Estimates for ideal, clean interfaces

fcc Th(111) covered by hexagonal LaGa2(0001); ML-r2SCAN+rVV10; work of separation 2.7 J/m²
hexagonal NiSb(10-10) covered by cubic TaN(100); ML-r2SCAN+rVV10; work of separation 1.4 J/m²
tetragonal BaWO4(001) covered by α-Pt2Si(100); ML-r2SCAN+rVV10 (remark: this method failed a lab check: work of separation); work of separation 0.6 J/m²
tetragonal Ti5Se4(110) covered by hexagonal NiAs(10-10); ML-r2SCAN+rVV10; work of separation 0.9 J/m²
cubic MgSe(100) covered by orthorhombic CuTe(001); ML-r2SCAN+rVV10 (remark: this method failed a lab check: work of separation); work of separation 0.3 J/m²
tetragonal LaCuOS(001) covered by delafossite PtCoO2(0001); ML-r2SCAN+rVV10 (remark: this method failed a lab check: work of separation); work of separation 2.6 J/m²
I4/mmm NbGa3(001) on P-6m2 WC(11-20); ML-r2SCAN+rVV10; work of separation 3.7 J/m²
Pnma Co2Si(001) on P-3m1 MgCl2(0001); ML-r2SCAN+rVV10 (remark: this method failed a lab check: work of separation); work of separation 0.3 J/m²
Fm-3m Rh(110) on F-43m AlAs(110); ML-r2SCAN+rVV10 (remark: this method failed a lab check: work of separation); work of separation 3.2 J/m²
Pm-3m CoAl(110) on R-3m TlBiS2(0001); ML-r2SCAN+rVV10 (remark: this method failed a lab check: work of separation); work of separation 0.8 J/m²
Fe(110) coating on ScB2(10−11); ML-r2SCAN+rVV10 (remark: this method has passed no lab check, and failed one on pairs that react); work of separation 4.2 J/m²
Ca(001) coating on Ti-terminated Ti2GaC(0001); ML-r2SCAN+rVV10 (remark: this method has passed no lab check, and failed one on pairs that react); work of separation 2 J/m²